Formula	Space group	Case	Theory	Remark	Result
BaSiN₂	R3̄m	(101̄4)-oriented surface	ML-DFT-r2SCAN	-	surface energy 0.32 J m-2
Pnma YScO3(001) on F-43m GaAs(110)	-	-	ML-r2SCAN+rVV10	this method failed a lab check	interfacial work of separation 1.49 J m-2
monolayer SnSe₂ contacted by Ru(0001)	-	-	ML-r2SCAN+rVV10	-	energy per unit area to separate the interface into unrelaxed slabs 5.22 J m-2
Co(101̄1) [P6₃/mmc]/AgIrS₂(110) [I4̄2d] interface	-	-	ML-r2SCAN+rVV10	this method failed a lab check	interfacial work of separation 2.70 J m-2
two-layer NaTaCl₆	-	-	ML-r2SCAN+rVV10	this method failed a lab check	work of adhesion 0.217 J m-2
non-crystalline Hf–Zr–O–N (31.5 at.% Hf, 5.6 at.% Zr, 40.9 at.% O and 22 at.% N)	-	-	ML-r2SCAN with HSE06's shift	a learned potential made the glass; this method failed a lab check	predicted Tauc gap energy ET 3.44 eV
C2/c SrAl4O7(100) on F-43m BeS(100)	-	-	ML-r2SCAN+rVV10	this method failed a lab check	interfacial work of separation 1.46 J m-2
Ca₃Mg₈P₁₄	P2₁/c	-	ML-DFT-r2SCAN	without LO-TO splitting	highest optical phonon frequency at Γ 476 cm⁻¹
wolfram	-	dilute limit of Zn doping	ML-DFT-r2SCAN	-	dissolution energy from the elemental solute 1.23 eV
CoSn₂(101) [I4/mcm] contact on Xe(111) [Fm3̄m]	-	-	ML-r2SCAN+rVV10 with HSE06 band edges	this method failed a lab check	n-type Schottky barrier height 3.19 eV
ReO₃ contact to GaAs(001)	-	-	ML-r2SCAN with HSE06 band edges	this method failed a lab check	n-type Schottky barrier height 0.91 eV
TiNbPd₂	Cmmm	(201)-oriented surface	ML-DFT-r2SCAN	-	surface energy 2.01 J m-2
Cu2ZnSiS4	Pmn21	F on S's site, in the growth that favours it most	ML-r2SCAN with HSE06 band edges	further charges may be stable	formation energy (EF = Eg/2) 1.96 eV
LiPa₃O₈	I4/mmm	-	ML-DFT-r2SCAN	-	hole eff. mass 1.46 mₑ
Zr₅Al₃C(0001) [P6₃/mcm]/YB₆(111) [Pm3̄m] interface	-	-	ML-r2SCAN+rVV10	this method failed a lab check	interfacial work of separation 2.78 J m-2
AgHg₂BSe₄	Pmn2₁	(010)-oriented surface	ML-r2SCAN+rVV10	-	surface energy 0.26 J m-2
YCo2AlSi2	Imma	(110) surface	ML-DFT-r2SCAN	-	surface energy 1.79 J m-2
amorphous Bi67In33 oxide	-	-	ML-r2SCAN+rVV10	a learned potential made the glass	formation energy E_f -1.45 eV per atom
AuCr2Te4	Fd-3m	-	ML-DFT-HSE06	-	predicted band gap 0.00 eV
Ra7CuZr8O24	P1	-	ML-B3LYP	-	predicted band gap 3.11 eV
Ca₆Zn₅O₁₅	P2₁	-	ML-r2SCAN+U	without LO-TO splitting	highest optical phonon frequency at Γ 890 cm⁻¹
Ag₅Cl₅F₂	C2/m	-	ML-DFT-r2SCAN	-	Drude plasma energy ħΩ_p 1.82 eV
Fe(110)/BeAl₂O₄(101) interface	-	-	ML-r2SCAN+rVV10 with HSE06 band edges	-	n-type Schottky barrier height 4.28 eV
non-crystalline SiAsSbTe (atomic ratio Si:As:Sb:Te = 29:5:6:60)	-	-	ML-r2SCAN+rVV10	a learned potential made the glass	elastic modulus (E) 18.1 GPa
non-crystalline Lu–Ca–O–N (36.2 at.% Lu, 12.7 at.% Ca, 19.4 at.% O and 31.7 at.% N)	-	-	ML-r2SCAN+rVV10	a learned potential made the glass	formation energy E_f -2.17 eV per atom
GdTaS4	C2/c	(11-1) surface, from the bulk band edges	ML-DFT-HSE06	-	ionization potential 6.34 eV
ScTiRh	P4/nmm	-	ML-DFT-r2SCAN	-	Drude plasma energy ħΩ_p 3.21 eV
HfTaSi	P3̄m1	-	ML-DFT-r2SCAN	-	formation enthalpy -0.56 eV per atom
Cu7NiO8	P4/mmm	at 300 K	ML-r2SCAN+U	-	phonon thermal conductivity of the isotopically pure crystal 19.3 W/mK
Pb₇C₂	Pmma	-	ML-DFT-r2SCAN	without LO-TO splitting	highest optical phonon frequency at Γ 1044 cm⁻¹
TeBrF	P2₁/c	(100)-oriented surface	ML-r2SCAN+rVV10	-	ionization potential 6.46 eV
junction between Ga₀.₁₈₇₅Al₀.₈₁₂₅N and In₀.₁₈₇₅Al₀.₆₈₇₅Ga₀.₁₂₅N (substrate: GaN(0001))	-	-	ML-HSE06 + spin-orbit coupling	this method failed a lab check	barrier height for holes going from the first layer to the second layer -0.20 eV